A fitted model's guesses for possibly hypothetical materials

ThCd3N2O2 [R3m] by ML-r²SCAN → high-frequency dielectric constant ε∞ (r2SCAN) 7.10
Cs3VO(CO3)(O2)2 [Cm] by ML-HSE06 → high-frequency dielectric constant ε∞ 2.56
CaMnAl2O6 [C2/c] by ML-HSE06 → high-frequency dielectric constant ε∞ 3.81
In2UMoO8 [C2/c] by ML-HSE06 → high-frequency dielectric constant ε∞ 5.17